triclinic Ca3BCNCl2 (P1, No. 1) by ML-DFT (r2SCAN) → valence-band hole effective mass 5.3 m0
monoclinic C12H21F2NO3Se (P2_1, No. 4) by ML-r2SCAN+rVV10 → valence-band hole effective mass 12.6 m0
KTeO2F (Pnma) by ML-DFT (r2SCAN) → valence-band hole effective mass 3.06 m0
tetragonal C14H4N2O8Mg2 (P4_2/mnm, No. 136) by ML-r2SCAN+rVV10 → valence-band hole effective mass 8.9 m0
triclinic C12H26Cl2N2O4Pd (P-1, No. 2) by ML-r2SCAN+rVV10 → valence-band hole effective mass 27.0 m0
AlIn2GaF10 (Fm-3m) by ML-DFT (r2SCAN) → valence-band hole effective mass 3.8 m0
hexagonal La2Sn3Bi2PdS10 (P6_3mc, No. 186) by ML-r2SCAN+rVV10 → valence-band hole effective mass 1.40 m0
tetragonal CuBe2InO4 (copper beryllium indium oxide) (I-42m, No. 121) by ML-DFT (r2SCAN) → valence-band hole effective mass 4.7 m0